Surrogate-model predictions

DyH2 (110) [Fm-3m] deposited on Ba2NF (10-14) [R-3m] was studied in estimated r²SCAN+rVV10 (remark: this method failed a lab check: work of separation), where its W_sep equals 0.8 J/m².